Machine-learned estimates follow: all values approximate what the named method would give, and none is a calculation or measurement. Some random noise has been added.

Checked the ML-r2SCAN relaxed interfacial work of separation for the Ag(001)-on-ZrO2(001) (tetragonal zirconia structure) interface carrying C at a dose of 6.2e14 cm^-2 (remark: not checked against measurements) and got about 0.46 J/m².
For a single O interstitial at the Si(111) face beneath a layer of Y (remark: an idealized interface), the segregation energy (energy change on moving the dopant from inside the semiconductor to its most stable interface site) expected from ML-r2SCAN is about -1.9 eV.
For a single C interstitial at the buried interface of Zr3Au-covered Si(110) (remark: an idealized interface), the bulk-to-interface segregation energy expected from ML-r2SCAN is -2.6 eV.
In ML-HSE06, the binding energy (neutral pair relative to its separate neutral parts, positive if bound) associated with Ta on the Si sublattice in the first coordination shell of Sb substituting for Hf in hafnon, HfSiO4 is about 1.0 eV.
ML-r2SCAN | a layer of CuPd(110) on a substrate of delafossite-type PtCoO2(01-12) with 3.9e14 C atoms per square centimetre sandwiched between them (remark: not checked against measurements) | work of separation | 1.76 J/m2
Note that the ML-r2SCAN bulk-to-interface transfer energy (dopant energy at the best interface site minus that in the semiconductor) for the Au2Ga/Si(110) interface with an extra Co atom between lattice sites (remark: an idealized interface) is -0.8 eV.
The ML-HSE06 binding energy (cost of moving the two defects far apart, all species neutral) for the nearest-neighbour pair of Y substituting for Ga and one Zn atom in an interstitial position in GaSb is 0.8 eV.
ML-HSE06 puts the pair dissociation energy (energy needed to split the neutral pair into isolated neutral defects) for a complex of N substituting for Si and an interstitial N atom at nearest-neighbour separation in SiGe, ordered as zinc blende (the real alloy is random) at 1.4 eV.
Checked the ML-HSE06 neutral-pair binding energy for a single Ti vacancy directly beside Sb substituting for Ti in anatase TiO2 and got 2.93 eV.
For the nearest-neighbour configuration of substitutional Ta on the Si site and Ru on the Si sublattice in SiGe, the association energy (energy released on pairing, with all species neutral) expected from ML-HSE06 is 1.2 eV.
For an interstitial Nb atom trapped by the vacancy-centred Mg4V cluster in Ge (remark: all defects neutral), ML-HSE06 gives the interstitial trapping energy as 2.17 eV.
The ML-HSE06 data give the binding energy (neutral pair relative to its separate neutral parts, positive if bound) for As occupying one F site and a single S atom replacing F on neighbouring sites in CaF2 (Fm-3m) as 3.1 eV.
For reference, the ML-r2SCAN segregation energy (best interface site versus semiconductor bulk, negative values favour pile-up) for Sc at an interstitial site at the plane of contact between La and Ge(110) (remark: an idealized interface) is -2.73 eV.
Q: What is the ML-HSE06 binding energy (energy released when two neutral defects form a neutral pair) for a defect pair in orthorhombic Si2N2O with the Ni_i defect next to P at a site normally held by O? A: 4.6 eV.
Next is the Sr5Ge3 (relaxed from COD 8101451)/Si(110) heterointerface hosting a single Na interstitial (remark: an idealized interface), where ML-r2SCAN puts the bulk-to-interface segregation energy at about -0.9 eV.
